Machine-learning estimates, not calculations

At the ML-r2SCAN+rVV10 level, P63/mmc PdTe(10-10) on I-42d CuInS2(101) (remark: this method failed a lab check: work of separation) shows a work of separation of 0.46 J/m². According to ML-r2SCAN+rVV10, Fm-3m HoS (100)/Pm-3m HfIr3 (100) has a work of separation of 3.22 J/m². At the ML-r2SCAN+rVV10 level, Fm-3m Pd(110) on F-43m InP(110) (remark: this method failed a lab check: work of separation) shows a work of separation of 3 J/m². At the ML-r2SCAN+rVV10 level, Pa-3 PdSb2 (110)/Cmmm Nb5B6 (010) shows a work of separation of 3.3 J/m². At the ML-r2SCAN+rVV10 level, P-3m1 SnSe2 (0001)/P63/mmc GaSe (0001) shows a work of separation of 0.29 J/m². At the ML-r2SCAN+rVV10 level, Pm-3m CoGa (110)/I4/mmm MoSi2 (110) shows a work of separation of 3.62 J/m². At the ML-r2SCAN+rVV10 level, R-3 ZnSnF6 (01-12)/P-31m CaSb2O6 (10-12) shows a work of separation of 1.1 J/m². At the ML-r2SCAN+rVV10 level, I4/mmm WSi2 (110)/Pm-3m TiTc (111) shows a work of separation of 5.82 J/m². At the ML-r2SCAN+rVV10 level, I4/mmm TiGa3 (001)/P4/mmm PdHg (101) shows a work of separation of 2.47 J/m². At the ML-r2SCAN+rVV10 level, C2221 Y3TaO7(110) on I41/amd GdVO4(100) shows a work of separation of 1.61 J/m². According to ML-r2SCAN+rVV10, I4/mmm MoSi2 (001)/I41/amd WB (112) has a work of separation of 3.58 J/m². According to ML-r2SCAN+rVV10, P-6m2 MoP(10-10) on I4/mcm Hf2Si(001) has a work of separation of 4.34 J/m². According to ML-r2SCAN+rVV10, Pm-3n V3Ge(100) on P21212 Pd7Se4(110) has a work of separation of 3.76 J/m². According to ML-r2SCAN+rVV10, Fm-3m Ac (111)/Fm-3m Pt (100) has a work of separation of 4.55 J/m². According to ML-r2SCAN+rVV10, R-3m PdCoO2 (01-15)/Fd-3m MgCu2 (100) has a work of separation of 3.12 J/m². According to ML-r2SCAN+rVV10, Ba (110) on top of ZnO (10−10) (remark: this method failed a lab check: a work of adhesion's change between two substrates) has a work of separation of 1.54 J/m². At the ML-r2SCAN+rVV10 level, Fm-3m Be2C (111)/I-42m Cu2CdGeTe4 (103) shows a work of separation of 0.66 J/m². According to ML-r2SCAN+rVV10, Fm-3m Fe3Al(100) on I4/mmm Ba3In2O6(001) (remark: this method failed a lab check: work of separation) has a work of separation of 1.39 J/m². At the ML-r2SCAN+rVV10 level, I4/mcm Mo2B (211)/Pmmn Ag3Sn (100) shows a work of separation of 2.73 J/m². According to ML-r2SCAN+rVV10, Cmmm Nb5B6 (010)/Pm-3m BaZrO3 (100) (remark: this method failed a lab check: work of separation) has a work of separation of 2.06 J/m². According to ML-r2SCAN+rVV10, P-3m1 HfTe2(0001) on R-3m Sb(0001) has a work of separation of 0.28 J/m². According to ML-r2SCAN+rVV10, C2/m CuAl (10-1)/Fm-3m NiSi2 (110) has a work of separation of 2 J/m². According to ML-r2SCAN+rVV10, P3121 IrGe4 (0001)/P63/mmc Ti2InN (0001) has a work of separation of 4.27 J/m². At the ML-r2SCAN+rVV10 level, Cmcm Pd3S (110)/R-3m MoB2 (10-11) shows a work of separation of 3.58 J/m². At the ML-r2SCAN+rVV10 level, Fddd SrN6 (001)/Fm-3m LaP (100) shows a work of separation of 0.57 J/m². According to ML-r2SCAN+rVV10, I4/mmm Gd2BiO2(101) on P63/mmc Tc(10-10) has a work of separation of 2.27 J/m². At the ML-r2SCAN+rVV10 level, P63/mmc Hf (0001)/P63/mcm Y5Ge3 (10-10) shows a work of separation of 3.03 J/m². At the ML-r2SCAN+rVV10 level, R-3m PdCoO2 (0001)/Im-3m W (110) shows a work of separation of 6.09 J/m². According to ML-r2SCAN+rVV10, Pm-3n Mo3Si(100) on Fm-3m Rh(110) has a work of separation of 5.43 J/m². According to ML-r2SCAN+rVV10, Pm-3m ZrRu (110)/Fm-3m TaC (100) has a work of separation of 3.28 J/m². At the ML-r2SCAN+rVV10 level, Pnnm NiSb2 (010)/Fm-3m HfN (100) shows a work of separation of 1.59 J/m². According to ML-r2SCAN+rVV10, Fm-3m Ir (110)/R-3m CdCN2 (11-20) (remark: this method failed a lab check: work of separation) has a work of separation of 1.77 J/m².